Estimated by a model fitted to DFT

formula	method	remark	work of separation [J/m²]
CaZn<sub>2</sub>As<sub>2</sub>(10-11) [P-3m1]/Ba<sub>2</sub>Bi<sub>2</sub>O<sub>5</sub>(100) [P2<sub>1</sub>/c] junction	ML-predicted r2SCAN+rVV10	-	0.7
YAlO<sub>3</sub>(001) [Pnma]/TlAlF<sub>4</sub>(001) [P4/mmm] junction	ML-predicted r2SCAN+rVV10	-	0.4
Ti<sub>5</sub>Si<sub>3</sub>(0001) [P6<sub>3</sub>/mcm]/SrAgP(0001) [P6<sub>3</sub>/mmc] junction	ML-predicted r2SCAN+rVV10	this method failed a lab check: work of separation	2.5
R-3m Tl2O(0001) on R-3c InF3(0001)	ML-predicted r2SCAN+rVV10	-	0.4
Ta<sub>2</sub>C(01-11) [P-3m1]/RuO<sub>2</sub>(110) [P4<sub>2</sub>/mnm] junction	ML-predicted r2SCAN+rVV10	-	3.7
Au(110) [Fm-3m]/ZnWO<sub>4</sub>(110) [P2/c] junction	ML-predicted r2SCAN+rVV10	this method failed a lab check: work of separation	0.8
PdAs<sub>2</sub>(100) [Pa-3]/Ba<sub>3</sub>TiS<sub>5</sub>(001) [I4/mcm] junction	ML-predicted r2SCAN+rVV10	this method failed a lab check: work of separation	1
Cu<sub>2</sub>SiS<sub>3</sub>(010) [Cc]/CdS(110) [F-43m] junction	ML-predicted r2SCAN+rVV10	-	0.5
Ag<sub>2</sub>GeO<sub>3</sub>(001) [P2<sub>1</sub>2<sub>1</sub>2<sub>1</sub>]/GaBO<sub>3</sub>(10-14) [R-3c] junction	ML-predicted r2SCAN+rVV10	-	1.2
Ni<sub>3</sub>C(01-12) [R-3c]/SrCaGe(100) [Pnma] junction	ML-predicted r2SCAN+rVV10	this method failed a lab check: work of separation	2.3
Cu<sub>2</sub>GeTe<sub>3</sub>(101) [Imm2]/Sc<sub>2</sub>O<sub>2</sub>S(0001) [P6<sub>3</sub>/mmc] junction	ML-predicted r2SCAN+rVV10	this method failed a lab check: work of separation	0.6
Pm-3m HfRu(110) on Pm-3m TbHg(111)	ML-predicted r2SCAN+rVV10	-	3
CeO<sub>2</sub>(110) [Fm-3m]/HgCdTe<sub>2</sub>(001) [P-4m2] [zincblende (100)] junction	ML-predicted r2SCAN+rVV10	-	0.4
RuO<sub>2</sub>(110) [P4<sub>2</sub>/mnm]/HgCdTe<sub>2</sub>(112) [P-4m2] [zincblende (110)] junction	ML-predicted r2SCAN+rVV10	this method failed a lab check: work of separation	0.9
NbIr<sub>3</sub>(111) [Pm-3m]/CoSn(0001) [P6/mmm] junction	ML-predicted r2SCAN+rVV10	-	5.2
ScB<sub>2</sub>(11-20) [P6/mmm]/Bi<sub>2</sub>TeO<sub>6</sub>(010) [Cmce] junction	ML-predicted r2SCAN+rVV10	this method failed a lab check: work of separation	4.2
Ir(111) deposited on MoO<sub>2</sub>(010)	ML-predicted r2SCAN+rVV10	this method has passed no lab check, and failed one on pairs that react	1.8
CaPtO<sub>3</sub>(010) [Cmcm]/BaTiF<sub>6</sub>(01-12) [R-3m] junction	ML-predicted r2SCAN+rVV10	-	1.3
La(111) [Fm-3m]/GaN(0001)A [P6<sub>3</sub>mc] junction	ML-predicted r2SCAN+rVV10	this method failed a lab check: work of separation	3.7
Ru(0001) deposited on PdSi(011)	ML-predicted r2SCAN+rVV10	this method has passed no lab check, and failed one on pairs that react	3.9
YGe(010) [Cmcm]/GaP(110) [F-43m] junction	ML-predicted r2SCAN+rVV10	this method failed a lab check: work of separation	1.5
ScPt<sub>3</sub>(111) [Pm-3m]/AgBr(100) [Fm-3m] junction	ML-predicted r2SCAN+rVV10	this method failed a lab check: work of separation	1.4
Fm-3m LaSe(100) on P-3m1 SrMg2As2(10-11)	ML-predicted r2SCAN+rVV10	this method failed a lab check: work of separation	1
P63/mmc La(0001) on I4/mmm In(001)	ML-predicted r2SCAN+rVV10	-	2
TlBiTe<sub>2</sub>(01-12) [R-3m]/MgB<sub>9</sub>N(0001) [R-3m] junction	ML-predicted r2SCAN+rVV10	-	1.1
P63/mmc V2GaC(10-10) on Im-3m Cr(110)	ML-predicted r2SCAN+rVV10	-	3.3
Ac(111) [Fm-3m]/Sc<sub>2</sub>O<sub>2</sub>S(0001) [P6<sub>3</sub>/mmc] junction	ML-predicted r2SCAN+rVV10	this method failed a lab check: work of separation	0.9
R-3m B6P(10-11) on R-3 ZnPtF6(01-12)	ML-predicted r2SCAN+rVV10	-	2.2
Fm-3m BaS(100) on Pn-3m Ag2O(110)	ML-predicted r2SCAN+rVV10	-	1.2
Ni<sub>3</sub>Se<sub>2</sub>(10-11) [R32]/AuSn(10-11) [P6<sub>3</sub>/mmc] junction	ML-predicted r2SCAN+rVV10	-	1.1
Pm-3m KZnF3(100) on Fd-3m ZnCr2O4(100)	ML-predicted r2SCAN+rVV10	-	1.9
Pd<sub>7</sub>Se<sub>4</sub>(010) [P2<sub>1</sub>2<sub>1</sub>2]/Mg<sub>3</sub>Sb<sub>2</sub>(10-11) [P-3m1] junction	ML-predicted r2SCAN+rVV10	this method failed a lab check: work of separation	1.7